ML estimates for known or invented materials (not calculations).

[ML-DFT-r2SCAN] Y6PtSn2 (P-62m), (10-10) surface: work function = 3.15 eV